Estimates only: a machine-learned model predicted what each named method would give, and no value below is a calculation or measurement. Some random noise has been added.

This section concerns the vacancy-centred Ga2Se2V cluster in diamond cubic Si (Fd-3m), whose total binding energy (neutral cluster relative to all its separate neutral parts, positive if bound) in ML-DFT-HSE06 is about 7.8 eV.
Within the ML-DFT-HSE06 approximation, the cumulative binding energy for a vacancy decorated with two C and one Bi on adjacent substitutional sites in silicon-I (remark: all defects neutral) takes the value about 3.0 eV.
Within ML-DFT-HSE06, the E_bind (neutral pair from neutral constituents, energy cost of separating the pair) for gold at an interstitial site neighboring indium replacing germanium in zinc-blende Si₀.₅Ge₀.₅ (long-range-ordered alloy) comes to 0.8 eV.
Method: ML-DFT-HSE06; property: pair binding energy for neutral defects (positive means attraction); structure: Ca on Ge's site next to interstitial O in diamond-cubic Ge (Fd-3m); value: 1.5 eV.
For the (Ni_Si–Ta_i) defect complex in diamond cubic Si, we find the ML-DFT-HSE06 Eb (neutral pair from neutral constituents, positive = bound) to be 2.21 eV.
The entry for the complex formed by a substitutional barium impurity at the silicon site and a substitutional magnesium impurity at the silicon site (Ba_{Si}–Mg_{Si}) in zinc blende Si₀.₅Ge₀.₅ (modeled as an ordered alloy) records the ML-DFT-HSE06 binding energy (positive if they attract) (between neutral defects) as about 0.8 eV.
Applied to the Na-Ni pair (Naᵢ–Ni_Ge) in diamond-cubic Ge, ML-DFT-HSE06 gives the binding energy (positive if they attract) (between neutral defects) as about 0.68 eV.
In the ML-DFT-HSE06 description of a Zr–Al defect pair (Zr_{i}–Al_{Ge}) in diamond-cubic Ge (Fd-3m), the E_bind (positive if bound) for neutral defects is about 1.4 eV.
According to ML-DFT-HSE06, the total vacancy-dopant binding energy for the vacancy-dopant cluster InAl3V in diamond-cubic Ge (Fd-3m) (remark: all defects neutral) equals about 2.8 eV.
ML-DFT-HSE06 puts the binding energy (positive if they attract) (between neutral defects) for a defect pair of Ta substituting for Ge and B substituting for Ge in zinc-blende SiGe (an ordered alloy) at 1.04 eV.
